Surrogate-model predictions (not simulated directly)

With ML-r²SCAN, we obtain for Al2GeOs2Si in Pnma, orthorhombic a total magnetic moment per atom of 0.00 μ_B/atom.
With ML-r²SCAN+rVV10, we obtain for Ag2BaS4Sn in Ama2, orthorhombic a stiffness matrix element C33 of 76 GPa.
Calculations on CaGe2Rh2 in P4/mbm, tetragonal with ML-r²SCAN yield an optical reflectivity R at 550 nm of 47 %.
With ML-r²SCAN, we obtain for Au3Pd2Zn3 in Pmmm, orthorhombic a SOC-corrected cohesive energy of 3.3 eV atom⁻¹.
With ML-r²SCAN, we obtain for InMnTeSi2 in I-4m2 an optical reflectivity R at 650 nm of 44 %.
With ML-r²SCAN, we obtain for Er14Mn11Pd21Rh7Si21 in Fddd, orthorhombic an interband part of Im ε(ω) at a photon energy of 0.75 eV of 38.
With ML-HSE, we obtain for a (101)-oriented Co2O8RaV2 surface in I4_1/acd, tetragonal (from the bulk band edges) an electron affinity χ of 2.9 eV.
With ML-r²SCAN, we obtain for Al6Nb2PdRh3Sr in I-4m2, tetragonal a ħω_p (intraband, unscreened) of 2.8 eV.